{"formula": "Be3 Mg9 Se8 Te4", "sg": "#215", "xc": "ML-DD-r²SCANH with spin-orbit coupling", "predicted band gap [eV]": 3.79}
{"formula": "Sc5 Se2 Si2(100) surface", "sg": "#64", "xc": "ML-r2SCAN", "WF [eV]": 3.55}
{"formula": "Mn1 S7 Y4", "sg": "#8", "xc": "ML-r²SCAN and HSE06", "ion-clamped dielectric constant": 6.44}
{"formula": "Ca0.5Pb0.5TiO3/CaHfO3 on SrTiO3(001)", "xc": "an ML model of a dielectric-dependent hybrid with spin–orbit coupling", "remark": "this method failed a lab check", "valence band offset ΔE_v (positive if lower in the second layer) [eV]": 1.69}
{"formula": "Al9 Co2 Sr1", "sg": "#191", "case": "migration of the Sr vacancy, path: the easiest", "xc": "ML-r²SCAN on a learned potential's paths", "migration energy [eV]": 1.94}
{"formula": "Ga6 La1 Pd4", "sg": "#187", "xc": "ML-r2SCAN", "incompressibility [GPa]": 119}
{"formula": "SiGe (9.375% Ge)/Al0.375Ga0.625As0.9375P0.0625 heterostructure (substrate: Si(001))", "xc": "ML-HSE06 with spin–orbit coupling", "remark": "this method failed a lab check", "valence band offset ΔE_v (positive if lower in the second layer) [eV]": -0.19}
{"formula": "Ca5 In1 Pd2(110) surface", "sg": "#140", "xc": "ML-r2SCAN", "WF [eV]": 2.86}
{"formula": "ordered Hf0.5Zr0.5Nb7(111) surface", "sg": "#65", "xc": "ML-r2SCAN", "WF [eV]": 3.88}
{"formula": "rock salt-type NaF(110) with a RuAl(110) overlayer", "xc": "ML-r²SCAN+rVV10", "remark": "this method failed a lab check", "work of separation (WoS) [J m-2]": 0.60}
{"formula": "Cu3VTe4", "sg": "P-43m", "case": "I on Te's site", "xc": "ML-r²SCAN+rVV10 with HSE06 band edges", "remark": "further charges may be stable", "donor level (0/1+) above E_v [eV]": 0.40}
{"formula": "PbHfO3/Sr0.5Pb0.5Hf0.75Sn0.25O3 heterostructure (substrate: KTaO3(001))", "xc": "an ML model of a dielectric-dependent hybrid with spin–orbit coupling", "remark": "this method failed a lab check", "valence band offset ΔE_v (positive if lower in the second layer) [eV]": 0.07}
{"formula": "F1 Na1 Se2 Th1", "sg": "#4", "case": "interstitial F (F_i) diffusion, ion charge: -1, path: the easiest", "xc": "ML-r²SCAN+rVV10 on a learned potential's paths", "migration energy [eV]": 0.47}
{"formula": "Mn3Co8Rh4Se24", "sg": "R-3m", "xc": "ML-r2SCAN", "remark": "without LO-TO splitting", "highest phonon wavenumber at q = 0 (without LO–TO splitting) [cm^-1]": 280}
{"formula": "Be1 Ge1 Zr1", "sg": "#194", "xc": "ML-r2SCAN", "room-temperature resistivity [μΩ-cm]": 15.3}
{"formula": "F4 O2 Rb2 W1", "sg": "#11", "xc": "ML-r2SCAN", "heat of formation [eV atom⁻¹]": -2.88}